ML estimates (not calculations)

formula, space group, method, hole effective mass m_h* [m0]
Ba2(TmO3)Cl, P-3m1, ML-DFT (r2SCAN), 2.27
Be2La2O5, C2/c, ML-DFT (r2SCAN), 1.84